Estimates, from a fitted model

# ML-estimated C13 [GPa]; ML-estimated bulk modulus B [gigapascals]; ML-estimated atomic volume [Å³]
CaCd(SiO3)2 | 70, 108, 11.87
SiBe2Se4 | 39.6, 65, 20.1
AuSnSm0.99Pr0.01 | 52, 83, 24.1
Ba3Fe2Br3F9 | 24.1, 37.2, 19.23
F2 | 2.73, 4.01, 15.15
NaDySb2F14 | 16.1, 27.0, 14.97
Mn3.1Sn0.9 | 29.0, 67, 15.57
Mg2O | 45.3, 85, 12.89
Sr2ZrO4 [R-3] | 66, 125, 15.09
Mg0.99Mn0.01O2H2 | 8.3, 40.8, 8.19
Y2ZnHg3O7 | 74, 101, 14.74
Re0.85Br0.15O3 | 20.3, 33.6, 15.91
Sm2Bi5F21 | 46.2, 61, 14.13
KSr2Nb3Pb3O13 | 45.2, 79, 14.93
N3F [P6_3/mmc] | 3.30, 5.9, 14.41
GeO (germanous oxide) | 10.7, 39.6, 15.04